Estimates, from a fitted model

# ML-estimated total thermal conductivity [W/m·K]; ML-estimated melting point [K]; ML-estimated Young's modulus [GPa]; ML-estimated formation enthalpy [eV/atom]
LiYCl4 1.43 843 29.5 -2.4
Bi0.43Lu0.57P4HO12 1.74 1027 73 -2.4
Cd2Ge 12.1 711 66 0.01
Ti0.907V0.1S2 3.81 1384 67 -1.4
Tm3NbO7 1.04 2342 203 -3.7
MnNiS2 3.32 1394 100 -0.75
Cs4MgCl6 0.52 869 20.3 -2.3
Cs3Bi2F6Br3 0.388 837 25.7 -2.2